Estimated by a model fitted to DFT

Task: estimate the ML-estimated r2SCAN result for migration of interstitial F in TiSi2 (Fddd) (C54).
Answer: activation energy for migration 0.74 eV

Q: What does ML-estimated HSE06 give for a W_Ge substitution next to the Ge vacancy in rutile GeO2 (P42/mnm)?
A: The charge-conserving binding energy for W_Ge(+2) + v_Ge(0) → W_Ge–v_Ge(+2) is 0.98 eV.

Task: estimate the surrogate HSE06 result for As on Si's site next to Mg on Si's site in beta-Si3N4 (P63/m).
Answer: Fermi-level-dependent binding energy at the conduction band's bottom -1.82 eV

Task: estimate the estimated HSE06 result for a nearest-neighbor pair of a Li_i interstitial and La at a Hf site in HfZrO4 (Pc) (an ordered alloy) (remark: shallow levels aren't counted).
Answer: transition level above valence band (+2/+1) 0.5 eV